Source of all values: a machine-learned model estimating the named method's output, not calculations or measurements. Some random noise has been added.

At the ML-predicted r2SCAN level, the segregation energy (negative when the best interface site is more stable than a site inside the semiconductor) for the Fe interstitial where amorphous Ho2Si2O7 meets Si(001) (remark: an idealized interface; a learned potential made the glass) is 0.0 eV.
For a system consisting of the CoAl(110)/Mo-ended Mo3Si(001) (A15 structure) stack with an amount of F equivalent to 0.75 ML between the layers (remark: not checked against measurements), the ML-predicted r2SCAN separation energy per unit area (after relaxation, impurity kept on the side that minimizes the energy) is 1.1 J/m2.
The ML-predicted HSE06 pairing energy (isolated neutral defects minus neutral pair, positive if bound) for Sn substituting for Hf directly beside one Au atom in place of a host Hf atom in HfSiO4 is 0.74 eV.
Next is a layer of Pt(111) on a substrate of Al2O3(11-20) (corundum structure) with 5.6 atoms of C per square nanometre sandwiched between them (remark: this method failed a lab check: a work of adhesion's change between two substrates), where ML-predicted r2SCAN+rVV10 puts the work of separation after relaxation at 1.47 J/m2.
The short answer is that the ML-predicted HSE06 pair dissociation energy (energy needed to split the neutral pair into isolated neutral defects) for Sn occupying one Ge site adjacent to a single Al interstitial in SiGe, ordered as zinc blende (the real alloy is random) is 0.6 eV.
When a single Sc interstitial in the first coordination shell of an interstitial Pd atom in SiGe, ordered as zinc blende (the real alloy is random) is treated with ML-predicted HSE06, the binding energy (cost of moving the two defects far apart, all species neutral) is 1.0 eV.
We consider the first-neighbour pair formed by the Pt interstitial and the Na interstitial in Si, for which the ML-predicted HSE06 binding energy (separated minus paired, all defects neutral) is 1.5 eV.
The ML-predicted r2SCAN functional places the segregation energy (energy change on moving the dopant from inside the semiconductor to its most stable interface site) for the Se_Si substitutional defect at an interface site in the Cd/Si(111) stack (remark: an idealized interface) at about -2.28 eV.
For a system consisting of an interstitial W atom adjacent to F occupying one Se site in WSe2 (P63/mmc) (remark: all defects neutral), the ML-predicted HSE06 pairwise binding energy is 2.43 eV.
The ML-predicted HSE06 prediction for the pairwise binding energy of one Cr atom in place of a host Si atom adjacent to a substitutional Nb atom in Si (remark: all defects neutral) is 2.6 eV.
Q: What is the ML-predicted r2SCAN+rVV10 relaxed work of separation for Nb(110) on tetragonal zirconia-type HfO2(101) with O impurities at 8.9e14 cm⁻² where the two meet (remark: this method failed a lab check: a work of adhesion's change between two substrates)? A: 1.6 J/m².
Property: interfacial work of separation (both surfaces relaxed, impurity retained by the one that binds it more strongly); system: Pd(111) on α-cristobalite-type SiO2(101) with 8.6 atoms/nm² of Cl where the two meet (remark: not checked against measurements); ML-predicted r2SCAN value: 0.1 J/m2.
Applied to the Y/Si(111) heterointerface hosting a substitutional Se atom (remark: an idealized interface), ML-predicted r2SCAN gives the best-site segregation energy as about -4.5 eV.
The interfacial work of separation for the Pt(111)/rock salt-type MgO(110) junction incorporating 12.6 atoms/nm² of B (remark: this method failed a lab check: a work of adhesion's change between two substrates), according to ML-predicted r2SCAN+rVV10, is 3.33 J/m2.
System: the nearest-neighbour configuration of a single H atom replacing Te and Ag on the Zn sublattice in ZnTe (F-43m); functional: ML-predicted HSE06; neutral complex binding energy: about 0.83 eV.
